Machine-learning estimates, not calculations

Ni(111) on Ta-ended TaN(10−11) (tungsten carbide structure) was studied in ML-r²SCAN+rVV10 (remark: this method has passed no lab check, and failed one on pairs that react), where its work of separation equals 4.6 J/m².
Os (0001)/Ga2O3 (0001) (corundum structure) was studied in ML-r²SCAN+rVV10 (remark: this method failed a lab check: a work of adhesion's change between two substrates), where its work of separation equals 1.4 J/m².
Within ML-r²SCAN+rVV10, Pnma SrCaSi(001) on P21 Te2O5(100) is found to have a work of separation of 3.6 J/m².
Within ML-r²SCAN+rVV10, rock-salt InTe (111) covered by L12 ScRh3 (110) is found to have a work of separation of 2.7 J/m².